Machine-learning estimates, not calculations

tetragonal TiGa₃(112) grown on B2 ErMg(100) | ML-r2SCAN+rVV10 | work of separation: 2.75 J/m²
cubic BaSnO₃(110) grown on rhombohedral CuAlO₂(011̄2) | ML-r2SCAN+rVV10 | work of separation: 1.61 J/m²
hexagonal NiSb(101̄0) grown on tetragonal Ti₃Ge(101) | ML-r2SCAN+rVV10 | work of separation: 2.64 J/m²
cubic SrO(100) grown on tetragonal K₂HgO₂(001) | ML-r2SCAN+rVV10 | work of separation: 0.26 J/m²
hexagonal Tm(0001) grown on orthorhombic NiSi(111) | ML-r2SCAN+rVV10 | work of separation: 3.98 J/m²
Im-3m Cs(100) on I4/mmm Rb2CaH4(001) | ML-r2SCAN+rVV10 (remark: this method failed a lab check: work of separation) | work of separation: 0.16 J/m²
tetragonal CdZnTe₂(001) [zincblende (100)] grown on rock-salt MgO(100) | ML-r2SCAN+rVV10 | work of separation: 0.37 J/m²
α-Pt₂Si(100) grown on P-AuBr(001) | ML-r2SCAN+rVV10 (remark: this method failed a lab check: work of separation) | work of separation: 0.52 J/m²
L12 Ni₃Si(110) grown on fcc Cu(100) | ML-r2SCAN+rVV10 | work of separation: 4.18 J/m²
CsCl-type TmTl(111) grown on orthorhombic Ti₆Ge₅(110) | ML-r2SCAN+rVV10 | work of separation: 2.56 J/m²
fluorite-type NiSi₂(111) grown on rhombohedral CaCO₃(0001) | ML-r2SCAN+rVV10 (remark: this method failed a lab check: work of separation) | work of separation: 0.63 J/m²
hexagonal BaAg₅(0001) grown on trigonal TiTe₂(0001) | ML-r2SCAN+rVV10 | work of separation: 1.04 J/m²
Pm-3m FeNi3(100) on Fd-3m PrMg2(110) | ML-r2SCAN+rVV10 | work of separation: 3.36 J/m²
B2 TiTc(111) grown on hexagonal BN(0001) | ML-r2SCAN+rVV10 (remark: this method failed a lab check: work of separation) | work of separation: 0.85 J/m²
RuAl(110)/RuO₂(100) | ML-r2SCAN+rVV10 (remark: this method has passed no lab check, and failed one on pairs that react) | work of separation: 3.07 J/m²
cubic V₃Si(110) grown on orthorhombic ScGe(010) | ML-r2SCAN+rVV10 | work of separation: 3.09 J/m²
tetragonal MoSi₂(001) grown on cubic RuGe(100) | ML-r2SCAN+rVV10 (remark: this method failed a lab check: work of separation) | work of separation: 3.73 J/m²
Fm-3m TiC(100) on Fm-3m TaC(100) | ML-r2SCAN+rVV10 | work of separation: 4.47 J/m²
hexagonal FeSn(0001) grown on hexagonal ZrNi₃(0001) | ML-r2SCAN+rVV10 | work of separation: 3.83 J/m²
orthorhombic Ni₂Ge(001) grown on tetragonal KAlF₄(001) | ML-r2SCAN+rVV10 (remark: this method failed a lab check: work of separation) | work of separation: 0.25 J/m²
cubic Ba₃SnO(100) grown on sulvanite-type Cu₃VSe₄(110) | ML-r2SCAN+rVV10 (remark: this method failed a lab check: work of separation) | work of separation: 1.53 J/m²
P21/c Pd7Se2(001) on Fm-3m LaN(100) | ML-r2SCAN+rVV10 (remark: this method failed a lab check: work of separation) | work of separation: 2.17 J/m²
trigonal Co₂AlSi₂(011̄1) grown on B2 TiRe(111) | ML-r2SCAN+rVV10 | work of separation: 4.63 J/m²
cubic Fe(111) grown on trigonal HfTe₂(0001) | ML-r2SCAN+rVV10 | work of separation: 1.81 J/m²